Rough figures, taken from calculations and perturbed at random

The 1NN complex of Sr occupying one La site with the Sr_La substitutional defect in hexagonal La2O3 was studied in approximate HSE06 (remark: the host may rearrange around Sr_La–Sr_La(+1); a lower state of Sr_La–Sr_La(+1) may be missing; the host may rearrange around Sr_La–Sr_La(0)), where its ε(+1/0) referenced to the valence band edge equals 0.98 eV.
Y on the Zr site beside Cl on the O site in monoclinic ZrO2 was studied in approximate HSE06, where its thermodynamic 0/-1 level above the valence band equals 4.88 eV.
Sc in place of one Al atom next to a missing N atom in wurtzite AlN was studied in approximate HSE06, where its +2/+1 charge-state transition energy above the VBM equals 0.84 eV.
Within approximate HSE06, the P_Si-V_Si pair in hafnon (HfSiO4) (remark: P_Si–v_Si(-3) may not be converged; P_Si–v_Si can rearrange into a lower defect) is found to have a position of the 0/-3 level above the VBM of 2.87 eV.
Within approximate HSE06, the C_N-C_N complex in orthorhombic Si2N2O is found to have a thermodynamic charge transition level (+2/0) from the valence band of 1.16 eV.
A vacancy on the O site paired with the Si vacancy in zircon, ZrSiO4 was studied in approximate HSE06 (remark: v_O–v_Si can rearrange into a lower defect), where its transition level above valence band (-2/-3) equals 5.48 eV.
S on O's site next to Ti on Ga's site in β-Ga2O3 was studied in approximate HSE06, where its thermodynamic charge transition level (+3/+1) from the valence band equals 1.14 eV.
The 1NN complex of substitutional P on the Si site with N at an interstitial site in 4H-SiC (P63mc) was studied in approximate HSE06, where its (+1/0) level measured from the valence band maximum equals 1.06 eV.
Ag on Zn's site in cubic ZnS was studied in approximate HSE06, where its E(0/-1) − E_VBM equals 0.61 eV.
Si on Hf's site in HfO2 (Pca21) was studied in approximate HSE06, where its energy of the +1/0 transition above the valence band top equals 1.42 eV.
Within approximate HSE06, S at an O site in quartz (SiO2) (P3221) (remark: S_O(+2) may not be converged; the host may rearrange around S_O(+2)) is found to have a location of ε(+2/+1) above the valence band edge of 0.28 eV.
Within approximate HSE06, the C_N-Mg_B pair in bulk hexagonal BN (remark: C_N–Mg_B(-1) has rearranged away from the named sites; C_N–Mg_B(-2) has rearranged away from the named sites) is found to have a position of the -1/-2 level above the VBM of 3.3 eV.
Within approximate HSE06, W on the In sublattice and Li on the Zn sublattice on neighbouring sites in InGaZnO4 (P2/m) (an ordered alloy) is found to have a ε(+2/+1) referenced to the valence band edge of 2.72 eV.
Within approximate HSE06, the N_O-Sr_La pair in rhombohedral perovskite LaAlO3 is found to have a transition level above valence band (-1/-2) of 2.56 eV.
An Al vacancy in θ-Al2O3 was studied in approximate HSE06 (remark: the host may rearrange around v_Al(+1)), where its (+1/0) level measured from the valence band maximum equals 0.51 eV.
Within approximate HSE06, the C_N-S_N pair in wurtzite GaN is found to have a thermodynamic +1/0 level above the valence band of 0.44 eV.